Estimated by a model fitted to DFT

When a nearest-neighbor pair of a F atom at an interstitial site and a missing Ga atom in zinc-blende GaAs is calculated with ML-HSE06, the association energy for v_Ga(0) + F_i(-1) → v_Ga–F_i(-1) is 1.15 eV. When As on O's site next to Y on Zr's site in baddeleyite (ZrO2) is calculated with surrogate HSE06 (remark: shallow levels aren't counted), the transition level above valence band (+1/0) is 2.49 eV. We ran ML-predicted HSE06 on Cl on the P sublattice with a single As atom replacing In as its nearest neighbour in zinc-blende InP (F-43m) (remark: shallow levels aren't counted) and found that its thermodynamic charge transition level (+2/+1) from the valence band is 1.07 eV. When I(Ta) diffusing via V(Ta) in Ta (Im-3m) (bcc) is calculated with estimated r2SCAN, the hopping barrier for long-range diffusion is 1.2 eV.